Surrogate-model predictions

- Pm-3m LuPd(111) on R-3m Sb2Te2Se(0001): surrogate r²SCAN+rVV10 (remark: this method failed a lab check: work of separation) work of separation 2.2 J/m²
- Pm-3m CoGa(111) on Pnnm Ti2Se(100): surrogate r²SCAN+rVV10 work of separation 3.9 J/m²
- Pbcm PbO(100) on Pnnm CaCl2(010): surrogate r²SCAN+rVV10 work of separation 0.2 J/m²
- Y₅Si₃ (0001) [P6₃/mcm] on a TiB₂ (10-11) [P6/mmm] substrate: surrogate r²SCAN+rVV10 work of separation 2.9 J/m²
- Mo₃Al₂C (110) [P4₁32] on a Pt₃Te₄ (0001) [R-3m] substrate: surrogate r²SCAN+rVV10 work of separation 1.6 J/m²
- Zr (0001) [P6₃/mmc] on a CoGe (110) [C2/m] substrate: surrogate r²SCAN+rVV10 work of separation 4.2 J/m²
- W₅Si₃ (101) [I4/mcm] on a DyH₂ (110) [Fm-3m] substrate: surrogate r²SCAN+rVV10 work of separation 2.7 J/m²
- CaHCl (001) [P4/nmm] on a MgO (100) [Fm-3m] substrate: surrogate r²SCAN+rVV10 work of separation 0.3 J/m²
- CuAu (001) [P4/mmm] on a ThRh₃ (110) [Pm-3m] substrate: surrogate r²SCAN+rVV10 work of separation 4.1 J/m²
- TaTe₄ (100) [P4/mcc] on a KYS₂ (0001) [R-3m] substrate: surrogate r²SCAN+rVV10 (remark: this method failed a lab check: work of separation) work of separation 0.3 J/m²
- Ta₂C (0001) [P-3m1] on a V (111) [Im-3m] substrate: surrogate r²SCAN+rVV10 work of separation 4.8 J/m²
- YCu₅ (0001) [P6/mmm] on a Ta (110) [Im-3m] substrate: surrogate r²SCAN+rVV10 work of separation 3.9 J/m²